Surrogate-model predictions

Calculations on Pbam Ru5Si3 (010) covered by I4/mmm TiH2 (101) with estimated r2SCAN+rVV10 yield an ideal work of separation of 3.11 J m⁻².

Calculations on P6_3/mmc AuSn (0001) covered by Fm-3m ScB12 (100) with estimated r2SCAN+rVV10 yield an ideal work of separation of 2.18 J m⁻².

With estimated r2SCAN+rVV10, we obtain for P-6m2 TaN (10-11) covered by I4_1/amd YSi2 (101) an ideal work of separation of 3.11 J m⁻².

With estimated r2SCAN+rVV10, we obtain for Fm-3m Cs2GeF6(110) on R-3 Ba2BiSbO6(01-12) an ideal work of separation of 0.47 J m⁻².

With estimated r2SCAN+rVV10, we obtain for Pm-3m Mg3NF3 (100) covered by P6/mmm ThNi2 (10-11) (remark: this method failed a lab check: work of separation) an ideal work of separation of 1.2 J m⁻².

Calculations on Pnma Li3PO4 (100) covered by Fm-3m ThN (100) with estimated r2SCAN+rVV10 (remark: this method failed a lab check: work of separation) yield an ideal work of separation of 0.84 J m⁻².

Calculations on I4/mmm Hf3Te2(001) on Fm-3m CaS(100) with estimated r2SCAN+rVV10 (remark: this method failed a lab check: work of separation) yield an ideal work of separation of 0.33 J m⁻².

Calculations on F-43m SiC(110) on Fddd InOF(101) with estimated r2SCAN+rVV10 yield an ideal work of separation of 2.91 J m⁻².

Calculations on P4/mbm V3B2(110) on Fm-3m Ni(100) with estimated r2SCAN+rVV10 yield an ideal work of separation of 5.72 J m⁻².

With estimated r2SCAN+rVV10, we obtain for the AlF3 (11−20) (rhombohedral trifluoride structure)–Ag (111) interface (remark: this method failed a lab check: a work of adhesion's change between two substrates) an ideal work of separation of 0.28 J m⁻².

Calculations on Immm Na2PtO2 (010) covered by Cmcm Zr3AlN (001) with estimated r2SCAN+rVV10 (remark: this method failed a lab check: work of separation) yield an ideal work of separation of 1.74 J m⁻².

With estimated r2SCAN+rVV10, we obtain for I-42d CuInTe2(110) on Pm-3m CsBr(110) an ideal work of separation of 0.26 J m⁻².

With estimated r2SCAN+rVV10, we obtain for Fm-3m Ag(110) on Pm-3m MgAg(111) an ideal work of separation of 2.33 J m⁻².

Calculations on P6/mmm NbAu2 (10-10) covered by I4/mcm Mo5Si3 (100) with estimated r2SCAN+rVV10 yield an ideal work of separation of 4.45 J m⁻².

With estimated r2SCAN+rVV10, we obtain for Ibam SiS2 (010) covered by Fm-3m MgSe (100) an ideal work of separation of 0.35 J m⁻².

With estimated r2SCAN+rVV10, we obtain for the MoC (10−11) (tungsten carbide structure)–Os (0001) interface (remark: this method has passed no lab check, and failed one on pairs that react) an ideal work of separation of 4.8 J m⁻².

Calculations on Ca(001) on NaTaO3(010) (orthorhombic perovskite structure) with estimated r2SCAN+rVV10 (remark: this method failed a lab check: a work of adhesion's change between two substrates) yield an ideal work of separation of 1.05 J m⁻².

With estimated r2SCAN+rVV10, we obtain for R-3m Bi2Te2S (0001) covered by I-42d CuBSe2 (110) an ideal work of separation of 0.27 J m⁻².

Calculations on Fm-3m Pb(100) on Fm-3m RbH(100) with estimated r2SCAN+rVV10 (remark: this method failed a lab check: work of separation) yield an ideal work of separation of 0.38 J m⁻².

With estimated r2SCAN+rVV10, we obtain for P63/mmc Hf(10-11) on Pmmn Ag3Sn(021) an ideal work of separation of 2.9 J m⁻².

Calculations on Cmmm Ta5B6 (010) covered by P4_2/mnm CrO2 (101) with estimated r2SCAN+rVV10 yield an ideal work of separation of 2.97 J m⁻².

With estimated r2SCAN+rVV10, we obtain for Pm-3m TaIr3 (100) covered by Fm-3m ScS (100) an ideal work of separation of 2.88 J m⁻².

Calculations on Fm-3m Th(100) on Fm-3m Al(100) with estimated r2SCAN+rVV10 yield an ideal work of separation of 2.38 J m⁻².

Calculations on R3m KBrO3 (11-20) covered by I4/mcm W5Si3 (101) with estimated r2SCAN+rVV10 (remark: this method failed a lab check: work of separation) yield an ideal work of separation of 3.53 J m⁻².

Calculations on I4/mmm Sr4P2O(001) on F-43m BeS(100) with estimated r2SCAN+rVV10 yield an ideal work of separation of 2.1 J m⁻².

Calculations on Imm2 Cu2SnTe3 (121) covered by Imma BaAg2 (011) with estimated r2SCAN+rVV10 yield an ideal work of separation of 1.46 J m⁻².

With estimated r2SCAN+rVV10, we obtain for Fm-3m CaO (100) covered by F-43m YPtSb (100) an ideal work of separation of 0.81 J m⁻².

With estimated r2SCAN+rVV10, we obtain for P63/mmc Ti3SiC2(0001) on P63/mmc Na3Sb(10-10) (remark: this method failed a lab check: work of separation) an ideal work of separation of 1.29 J m⁻².

With estimated r2SCAN+rVV10, we obtain for Im-3m Nb (110) covered by Imm2 Cu2GeTe3 (101) an ideal work of separation of 2.72 J m⁻².

With estimated r2SCAN+rVV10, we obtain for Pm-3m PrMg(100) on R-3m SmSI(0001) (remark: this method failed a lab check: work of separation) an ideal work of separation of 0.78 J m⁻².

With estimated r2SCAN+rVV10, we obtain for I4/mmm TiAl3(001) on Pnma Sr2Sn(001) (remark: this method failed a lab check: work of separation) an ideal work of separation of 1.49 J m⁻².

Calculations on Fm-3m TaN (100) covered by P4/mmm MnGa (001) with estimated r2SCAN+rVV10 yield an ideal work of separation of 2.98 J m⁻².